Predictions of a model fitted to DFT for real and hypothetical materials (not calculations).

We ran ML-r²SCAN on tetragonal calcium hexafluoroarsenate in I-42d, No. 122 and found that its effective mass of holes is 23.3 m_e.
When single-layer α-In2Se3 (tetrahedral In down) in contact with Pb(111) is calculated with ML-r2SCAN+rVV10, the rigid work of separation is 0.33 J/m2.
We ran ML-r2SCAN+rVV10 on the V_Ta^{0} defect in orthorhombic tantalum nickel telluride Ta2NiTe5 in Cmcm, No. 63 (tantalum-rich environment) and found that its E_f is 3.35 eV.
We ran ML-r²SCAN on the V_Ge^{0} defect in rhombohedral titanium niobium germanide Ti3Nb3Ge2 in R32, No. 155 (germanium-rich environment) and found that its E_f is 3.97 eV.
We ran ML-r²SCAN on triclinic Al6MgO4(PO4)4 in P-1, No. 2 and found that its B0 is 107 GPa.
When amorphous Si65Zr26Al9 oxynitride with 57% N is calculated with ML-r2SCAN+rVV10 (remark: a learned potential made the glass), the tensile modulus is 159 GPa.
When β-AlIn0.25Ga0.75O3/β-Ga2O3 on β-Al0.25In0.25Ga1.5O3(001) is calculated with an ML model of a dielectric-dependent hybrid+SOC (remark: this method failed a lab check), the valence band offset ΔEv (positive if lower in the second layer) is -0.15 eV.
When monoclinic rubidium gallium phosphide Rb2GaP2 in P2_1/c, No. 14 is calculated with ML-r2SCAN+rVV10, the effective mass of holes is 2.22 m_e.
We ran ML-r2SCAN+rVV10 on monoclinic PuAtHI3Br3 in C2/c, No. 15 and found that its effective mass of holes is 3.12 m_e.
When a (11-20)-oriented surface of hexagonal barium zirconium sulfide in P6_3/mmc, No. 194 is calculated with ML-r2SCAN+rVV10, the surface formation energy is 0.54 J/m2.
When amorphous Sb-Ga (27 at.% Ga, balance Sb) is calculated with ML-r2SCAN+rVV10 (remark: a learned potential made the glass), the mass per unit volume is 5.88 g/cm³.
We ran ML-r2SCAN+rVV10 with HSE06 band edges on R-3c NdAlO3(0001) on P63/mmc MoS2(0001) (remark: 4f levels left out) and found that its valence band offset ΔEv (positive if lower in the substrate) is -1.84 eV.
We ran ML-r²SCAN on ErTaIr6 in P4/mmm (remark: 4f levels left out) and found that its estimated E_gap is 0.00 eV.
When Ga on In's site in Cs2TlIn3F12 in R-3m is calculated with ML-r2SCAN with HSE06 band edges (remark: further charges may be stable), the ε(-/0) − Ev is 4.89 eV.
When P on Ta's site in TaO(PO4) in P212121 (in the growth that favours it most) is calculated with ML-r2SCAN with HSE06 band edges (remark: further charges may be stable), the energy of defect formation with the Fermi level at the gap centre is 1.33 eV.
We ran ML-r2SCAN+U on tetragonal titanium uranium oxide TiUO4 in I4_1md, No. 109 and found that its formation energy per atom is -3.45 eV atom⁻¹.
When MgS/Zn0.8125Mg0.1875S0.5Se0.5 on In0.3125Ga0.6875As(110) is calculated with ML-HSE06+SOC (remark: this method failed a lab check), the valence band offset ΔEv (positive if lower in the second layer) is -1.24 eV.
We ran ML-r²SCAN on monoclinic ordered In0.5Ga1.5O3 in Cm, No. 8 and found that its r2SCAN high-frequency relative permittivity is 3.93.
When H2C3S2O3 in C2/c is calculated with ML-DD-r2SCANH with spin-orbit coupling, the estimated E_gap is 4.72 eV.
When orthorhombic LuAu4 intermetallic in Fmmm, No. 69 is calculated with ML-r²SCAN, the average linear thermal expansion coefficient at 300 K is 16.3 ppm/K.
When Ba3Sr2LaMg3Pd3 in Cm is calculated with ML-r2SCAN+rVV10, the formation energy per atom is -0.35 eV atom⁻¹.
When the Si_N defect in cubic Zn4P6ON12 in I-43m, No. 217 is calculated with ML-r2SCAN with HSE06 band edges (remark: further charges may be stable), the ε(0/+) − Ev is 2.61 eV.
When amorphous silicon lanthanum oxide (Si0.54La0.46O1.77) is calculated with ML-r2SCAN with HSE06's shift (remark: a learned potential made the glass; this method failed a lab check), the estimated Tauc gap energy ET is 6.34 eV.
We ran an ML model of a dielectric-dependent hybrid+SOC on LaAl0.75Y0.25O3/NaTa0.5Nb0.5O3 on SrTiO3(001) (remark: this method failed a lab check) and found that its conduction band offset ΔEc (positive if lower in the first layer) is -2.56 eV.